Output of a DFT surrogate for possibly hypothetical materials

Task: estimate the ML-PBEsol result for the (310) surface of Sr12Ga3Ge19 (space group Cm).
Answer: vacuum work function 3.36 eV

Q: What does ML-r2SCAN give for an AgAl5Fe(001) slab (space group P4/mmm)?
A: The vacuum work function is 4.24 eV.

Task: estimate the ML-r2SCAN result for an AgBaSe4Si2(112) slab (space group I-42m).
Answer: vacuum work function 4.10 eV

Q: What does ML-r2SCAN give for the (101) surface of MnCoAl14 (space group P4/mmm)?
A: The vacuum work function is 4.25 eV.